These calculated values have been blurred a little, so none is exact.

The approximate r2SCAN meta-GGA prediction for the upper bound on the migration barrier (in all three dimensions) of Cl$_{i}$ migration in tetragonal ZrO$_2$ (1+ charge state) (remark: r2SCAN's barrier changed by -1.27 eV from the smaller supercell to the larger, so it may not be converged in the cell's size; With this defect the whole of the smaller supercell can distort from the tetragonal structure, and fall in r2SCAN by 1.2 eV) is 2.06 eV.
Note that the approximate r2SCAN meta-GGA unrelaxed work of separation for crystalline Ir$_3$Ta on amorphous ZrO$_2$, with 4.5 O/nm² at the interface (remark: a learned potential made the glass) is 3.4 J/m².
Note that the approximate HSE06 hybrid DFT binding energy (positive if they attract) (between neutral defects) for the V$_{C}$–Al$_{Si}$ complex in β-SiC (remark: Al_Si(0) may not be converged) is about 3.46 eV.
Going by approximate r2SCAN meta-GGA, the transition level above valence band (+1/0) for the Zr$_{Al}$–Ti$_{Al}$ complex in alpha-Al$_2$O$_3$ (R$\bar{3}$c, rhombohedral) should be 3.94 eV.
Approximate r2SCAN (VASP, relaxed) predicts the shift of the electron barrier for B_Si in the film at the a-Ti$_{0.33}$Si$_{0.67}$/Si interface (sample 3, site 10, neighbors: 4 Ti, 4 Si) to be 0.0 eV.
